Calculated results with some random noise added

approximate HSE06 predicts that Ta hopping via vacancies in HfO2 (Pca21) (polar orthorhombic, on Hf's site, paired with a vacancy of Hf, charge -3) has a rate-limiting migration barrier (along [0 0 1]) of 2.82 eV. approximate HSE06 predicts that C on O's site next to La on Zr's site in monoclinic ZrO2 (P21/c) (remark: the host may rearrange around C_O–La_Zr(+5); C_O–La_Zr(+5) may not be converged; C_O(+6) may not be converged) has a binding energy (positive if they attract) (C_O(+6) + La_Zr(-1) → C_O–La_Zr(+5)) of 1.58 eV. approximate HSE06 gives C substituting for Ga paired with substitutional C on the Ga sublattice in wurtzite GaN (P63mc) a binding energy (positive if they attract) (C_Ga(+1) + C_Ga(+1) + 2 e⁻ → C_Ga–C_Ga(0)) of 2.25 eV. approximate HSE06 gives the B_C-V_C complex in 4H-SiC (P63mc) a binding energy (positive if they attract) (between neutral defects) of 1.78 eV. approximate HSE06 gives a missing O atom beside As at a Si site in α-quartz SiO2 a binding energy (positive if they attract) (As_Si(0) + v_O(0) → As_Si–v_O(0)) of 1.75 eV. approximate HSE06 gives the nearest-neighbour configuration of a single S atom replacing Si and interstitial Si in diamond cubic Si (Fd-3m) (remark: S_Si–Si_i(0) has rearranged away from the named sites) a binding energy in the neutral charge state of 4.43 eV.